Estimated by a model fitted to DFT

Within surrogate r2SCAN+rVV10, YIr2(110) (Fd-3m) with an Ag(100) (Fm-3m) overlayer is found to have a work of separation of 2.58 J m⁻².